Estimated by a model fitted to DFT

| Compound | Theory | Remark | Result |
|---|---|---|---|
| AgMg(110) in contact with wurtzite-type BeO(11−20) | ML-r2SCAN+rVV10 | this method failed a lab check: a work of adhesion's change between two substrates | interface separation energy 0.53 J/m2 |
| K(110) on top of Nb2Se(100) | ML-r2SCAN+rVV10 | - | work of separation per unit area 0.68 J/m2 |